Estimates for ideal, clean interfaces

{"formula": "Cmcm Pd3Te2 (021)/I4/mmm TiGa3 (001) interface", "xc": "ML-predicted r2SCAN+rVV10", "work per unit area to separate the interface into two free surfaces [J/m2]": 2.6}
{"formula": "Pm-3m SrTiO3(110) on Pnma CaSnO3(001)", "xc": "ML-predicted r2SCAN+rVV10", "work per unit area to separate the interface into two free surfaces [J/m2]": 2.9}